Approximate values from a learned model for known or invented materials (not simulated directly).

crystal  theory  Schottky barrier Φ_n [eV]
Co (0001) bonded to Si2N2O (110)  ML-r2SCAN+rVV10 with HSE06 band edges  4.1